Rough figures, taken from calculations and perturbed at random.

Approximate r²SCAN+rVV10 puts the work of separation W$_{sep}$ for a tetragonal Y$_2$Ge$_2$O$_7$(001)/rock-salt CdO(100) stack at about 0.55 J/m².
Going by approximate r²SCAN+rVV10, the work of separation W$_{sep}$ for a cubic InSb(110)/cubic HfPdSn(110) stack should be 2.3 J/m².
[approximate r²SCAN+rVV10] The work of separation W$_{sep}$ for V(110) in contact with VSi-terminated V$_3$Si(001) is about 4.9 J/m².
Going by approximate r²SCAN+rVV10, the work of separation W$_{sep}$ for K(110) in contact with Ga-terminated Ti$_2$GaC(0001) should be 0.9 J/m².
